Output of a DFT surrogate for materials that may not exist:

- NiRh4Ga3 (R-3m, no. 166), (10-17) facet: ML-DFT-r2SCAN surface energy 1.88 J/m2
- CuAl3P2Se2 (P-4m2, no. 115), point defect Zn_Al: ML-DFT-HSE06 (remark: further charges may be stable) transition level above valence band (0/-1) 0.15 eV
- Os3GeTe6 homobilayer: ML-r²SCAN+rVV10 (remark: this method failed a lab check) work of separation 0.486 J/m²
- amorphous As oxynitride with 23% N: ML-DFT-r2SCAN (remark: a learned potential made the glass) formation energy -1.42 eV/atom
- Cs2SiTe2S (C2/m, no. 12): ML-r²SCAN+rVV10 hole mass 1.96 m_e
- KAgHfO3 (C2/m, no. 12): ML-DFT-HSE06 (remark: without LO-TO splitting) top optical phonon 700 cm-1
- ThTa2O7 (C2/m, no. 12): ML-DFT-r2SCAN static permittivity 43.0
- 1L-α-In2Se3 (octahedral In down) supported on W(100): ML-r²SCAN+rVV10 unrelaxed work of separation 5.52 J/m²
- La5AsSe4 (I4/mmm, no. 139): ML-r²SCAN+rVV10 (remark: without LO-TO splitting) top optical phonon 193 cm-1
- Sm2Gd3Ag5Se10 (Cc), Se vacancy, in the growth that favours it most: ML-r²SCAN with HSE06 band edges (remark: further charges may be stable) formation energy with Fermi level in mid gap 2.60 eV
- Ba3SbAs (Pmmn, no. 59): ML-r²SCAN+rVV10 bulk modulus 29.4 GPa
- SiV2C2 (P3_121, no. 152), (11-20) facet: ML-DFT-r2SCAN adsorption energy of O by r2SCAN -1.79 eV
- CsI2Se5 (P-1, no. 2), (010) facet: ML-r²SCAN+rVV10 ionization energy 5.10 eV
- amorphous (ZrO2)0.697(Ga2O3)0.097(ZnO)0.16(La2O3)0.046: ML-DFT-r2SCAN (remark: a learned potential made the glass) static dielectric constant 20.9
- GaAs0.4375Sb0.5625/In0.8125Al0.0625Ga0.125As0.375P0.625 on InP(001): ML-HSE06 + SOC (remark: this method failed a lab check) hole barrier from the first layer into the second 0.70 eV
- HfC on Ge(110): ML-DFT-r2SCAN interface energy 0.90 J/m²